Surrogate-model predictions

α-Al2O3, vacancy of O next to interstitial Cu | ML-HSE06 | energy lowering upon pairing, v_O(+2) + Cu_i(+2) → v_O–Cu_i(+4) -1.04 eV
4H-SiC, B_Si substitution paired with F substituting for C | estimated HSE06 | binding energy at E_F = mid-gap 2.22 eV
monoclinic ZrO2, Si_Zr-Sn_Zr pair | ML-predicted HSE06 | complex binding energy with E_F at the conduction band's bottom -0.18 eV
baddeleyite-type HfO2, nearest-neighbor pair of a Fe_Hf substitution and Cd in place of one Hf atom | ML-estimated HSE06 | binding energy (positive if they attract) (Cd_Hf(+1) + Fe_Hf(+1) → Cd_Hf–Fe_Hf(+2)) 0.14 eV